Learned estimates of DFT results for materials that may not exist:

ML-DFT (r2SCAN) run on MgZr4Zn10Co (Immm) finished: elastic constant (C12) = 74 GPa
ML-r2SCAN shifted to the HSE06 gap run on Mg2AlGaO5 (Cm, no. 8) finished: direct absorption at 589 nm = 0.0 per μm
ML-DFT (r2SCAN) run on TiNi3 (P63/mmc) finished: interband ε2 (0.75 eV) = 27.9
ML-DFT (r2SCAN) run on KLaW2O8 (C2/m, no. 12) finished: mean phonon frequency = 357 cm-1
ML-DFT (r2SCAN) run on Hf2GaGe (P21/m) finished: highest plasma frequency = 5.19 eV
ML-r2SCAN shifted to the HSE06 gap run on GeB2Se4 (Cccm, no. 66) finished: onset of direct absorption at 1 per μm = 2.33 eV
ML-DFT (r2SCAN) run on Cd5Si3Sb4O21 (P42nm, no. 102) finished: longitudinal sound speed = 6.52 km/s
ML-DFT (r2SCAN) run on K3Al2Ag3Ge4O14 (P-1), (010) surface, from the bulk band edges finished: electron affinity = 3.20 eV
ML-DFT (r2SCAN) run on MoTc2Be (Fm-3m, no. 225) finished: interband ε2 (3 eV) = 28.0
ML-DFT (r2SCAN) run on Ru2IrO3 (Pm) finished: lead of parallel spins over the best other order = -2 meV per magnetic atom
ML-DFT (r2SCAN) run on Ca2Ir2Pd (Immm, no. 71) finished: reflectance (450 nm) = 46.6 %
ML-DFT (r2SCAN) run on La2YIn9 (P4/mmm, no. 123) finished: elastic constant (C66) = 32.2 GPa
ML-hybrid DFT (HSE06) run on C5H4CaN2O5 (P21/c, no. 14) finished: predicted least direct gap = 4.49 eV
ML-r2SCAN shifted to the HSE06 gap run on TlAgSnF6 (P312, no. 149) finished: refractive index at 589 nm (across c) = 1.55
ML-r2SCAN with HSE06 band edges run on BP (P63mc, no. 186), carbon-on-phosphorus substitution (C_P) (remark: further charges may be stable) finished: transition level below conduction band (0/-1) = 1.68 eV
ML-DFT (r2SCAN) run on RbBaNd2BrO8 (P21/c, no. 14), at 300 K finished: heat capacity weighted anharmonic linewidth percent of frequency = 3.22
ML-DFT (r2SCAN) run on ScAlFe12O4 (R-3m, no. 166) finished: interband ε2 (3 eV) = 12.9
ML-r2SCAN+rVV10 run on CaLuBi (I4/mmm, no. 139) finished: cohesive energy with spin-orbit coupling = 3.66 eV/atom
ML-DFT (r2SCAN) run on Y3MgNi6Ir8 (Cmmm) finished: largest spin moment within a sphere = 0.42 μB
ML-r2SCAN+rVV10 run on C14H18ClTaO2 (P-1, no. 2) finished: density = 2.06 g/cm³
ML-DFT (r2SCAN) run on ReMnS (Pnma, no. 62) finished: reflectance (633 nm) = 52.9 %
ML-r2SCAN shifted to the HSE06 gap run on NaSrB5O9 (P21/c, no. 14) finished: onset of direct absorption at 1 per μm = 7.64 eV
ML-DFT (r2SCAN) run on LaZrSn2 (P4/mmm, no. 123) finished: sunlight absorbed by an opaque piece = 43.2 %
ML-DFT (r2SCAN) run on Sc4Ga2O (Fd-3m, no. 227) finished: interband ε2 (1.25 eV) = 28.6
ML-r2SCAN+rVV10 run on HgS2 (Pbcn, no. 60) finished: density = 6.29 g/cm³
ML-DFT (r2SCAN) run on C14H21NO2S (P1, no. 1) finished: hole Frohlich coupling = 5.6
ML-r2SCAN shifted to the HSE06 gap run on ZrF4 (C2/c) finished: Abbe number = 72
ML-DFT (r2SCAN) run on PbBe3S4 (Pmn21, no. 31) finished: vibrational free energy (298 K) = 24 meV/atom
ML-r2SCAN+rVV10 run on Fr2S2 (Immm, no. 71) finished: Debye temperature = 102 K
ML-r2SCAN shifted to the HSE06 gap run on K3CuO3 (P-1) finished: refractive index at long wavelengths = 1.89
ML-DFT (r2SCAN) run on Mg4In3Sb (P4/mmm, no. 123) finished: mean interband ε2 from 800 to 2500 nm = 39.1
ML-DFT (r2SCAN) run on Nb3MnRu4 (Pmma, no. 51) finished: states at Fermi level = 0.503 per eV per atom